Crystal & Symmetry & Case & Method & Remark & Result \\
\hline
iron-niobium-boron metallic glass (82 at.% Fe, 9 at.% Nb and 9 at.% B) & - & - & ML-r2SCAN & a learned potential made the glass & volumetric mass density 7.7 g/cm3 \\
Ti₉W₂O₂₄ & C2, monoclinic & - & ML-HSE06 & - & predicted band gap E_g 3.2 eV \\
Mg₁₂SbTe₁₀I & P4̄m2, tetragonal & - & ML-r²SCAN+rVV10 & - & effective mass of holes 1.2 m_0 \\
Cs₄Ba₂Nb₃VO₁₄ & P3m1, trigonal & - & ML-r²SCANh & without LO-TO splitting & highest Γ-point phonon frequency 931 cm-1 \\
a-Si-B-Mg-O (cation ratio Si:B:Mg = 45:43:12) & - & - & ML-r2SCAN & a learned potential made the glass & zero-frequency dielectric constant 4.3 \\
interface between amorphous In₀.₆Sc₀.₄O₁.₅ and 4H-SiC & - & - & ML-r²SCAN with hybrid band edges & a learned potential made the glass; this method failed a lab check & electron tunneling barrier -1.5 eV \\
Li₃LaAs₂ & Pbcn, orthorhombic & As-on-Li antisite (As_Li) & ML-r²SCAN+rVV10 with HSE06 band edges & further charges may be stable & trap level E_t − E_v (0/1+) 0.5 eV \\
CdS(111)A [F4̄3m]/In(001) [I4/mmm] interface & - & - & ML-r²SCAN+rVV10 & this method failed a lab check & interfacial work of separation 0.8 J/m² \\